ML-r²SCAN gives LaTaCuSi in No. 129 a wavelength of the dip in reflectivity of 544 nm.